Source of all values: a machine-learned model estimating the named method's output, not calculations or measurements. Some random noise has been added.

With the surrogate r2SCAN+rVV10 functional, the relaxed interfacial work of separation for Fe(110) bonded to MnP-type NiGe(210) with Cl at an areal density of 9.0 nm^-2 in between (remark: this method has passed no lab check, and failed one on pairs that react) works out to about 0.42 J/m2.
Based on surrogate r2SCAN, the work of separation for an interface holding Cl at a dose of 1.2e15 cm^-2 between Sn(100) and W5Si3-type Mo5Si3(101) (remark: not checked against measurements) is estimated at 0.61 J/m².
For reference, the surrogate r2SCAN+rVV10 interfacial work of separation for a film of NiAl(110) on Mn5Si3-type Ti5Si3(10-10) with S at an areal density of 13.2 nm^-2 at the interface (remark: this method has passed no lab check, and failed one on pairs that react) is 2.3 J/m2.
The table lists the surrogate r2SCAN+rVV10 relaxed work of separation (cost per unit area of detaching the film, with the impurity on the more favourable face) for Cu(111) on WSi2(001) (molybdenum disilicide structure) with 1.1e15 atoms/cm² of B between them (remark: this method has passed no lab check, and failed one on pairs that react) as 2.7 J/m2.
The surrogate r2SCAN functional places the relaxed work of separation (impurity left on the energetically preferred surface) for Nb(110) on Ta2B(101) (CuAl2 structure) with 0.25 ML of N where the two meet (remark: not checked against measurements) at about 4.17 J/m2.
According to surrogate r2SCAN, the interfacial work of separation for Pb(111) bonded to Zr-ended Zr2SnC(0001) (211 MAX structure) with 4.4 atoms/nm² of Ti in between (remark: not checked against measurements) equals 2.6 J/m².
In the case of the Sb(0001)-on-MnP-type NiSi(111) interface carrying Mg at 0.86 monolayer coverage (remark: this method has passed no lab check, and failed one on pairs that react), the work of separation (relaxed separated slabs minus the joined interface, per unit area, with the impurity on its preferred side) from surrogate r2SCAN+rVV10 is 1.4 J/m².
The surrogate r2SCAN prediction for the relaxed film-substrate work of separation of RuAl(110) deposited over C at a dose of 9.2e14 cm^-2 on β-YF3-type YF3(001) (remark: not checked against measurements) is about 0.7 J/m².
